| Compound | Method | VBO (film − the substrate) [eV] |
|---|---|---|
| trigonal CaMg₂Bi₂ (101̄1) on trigonal Te (101̄0) | ML-r2SCAN+rVV10 with HSE06 band edges | 0.68 |
| Ruddlesden-Popper Ba₂ZrS₄ (001) on trigonal MgAl₂C₂ (101̄1) | ML-r2SCAN+rVV10 with HSE06 band edges | -1.60 |
| P63/mmc K3As(0001) on C2/c Ba2ZnO3(001) | ML-r2SCAN+rVV10 with HSE06 band edges | 2.57 |
| tetragonal SrMoO₄ (001) on cubic ZrO₂ (110) | ML-r2SCAN+rVV10 with HSE06 band edges | -1.34 |
| β-ThCl₄ (001) on cubic AlAs (110) | ML-r2SCAN+rVV10 with HSE06 band edges | -2.95 |
| trigonal SnSe₂ (0001) on cubic Cs₂TeCl₆ (100) | ML-r2SCAN+rVV10 with HSE06 band edges | -0.48 |
| monoclinic PbTi₃O₇ (001) on X₁-La₂SiO₅ (010) | ML-r2SCAN+rVV10 with HSE06 band edges | 0.77 |
| scheelite-type HfGeO₄ (001) on TiO₂ (110) [P4₂/mnm] | ML-r2SCAN+rVV10 with HSE06 band edges | -1.00 |
| tetragonal K₂PtCl₄ (001) on cubic C (111) | ML-r2SCAN+rVV10 with HSE06 band edges | 1.85 |
| cubic MgAl₂O₄ (110) on rhombohedral GeTe (112̄0) | ML-r2SCAN+rVV10 with HSE06 band edges | -4.03 |
| orthorhombic MoO₃ (100) on cubic SrTiO₃ (100) | ML-r2SCAN+rVV10 with HSE06 band edges | -2.04 |
| rhombohedral BiI₃ (0001) on monoclinic Te₂O₅ (100), lattice match 3 | ML-r2SCAN+rVV10 with HSE06 band edges | 2.18 |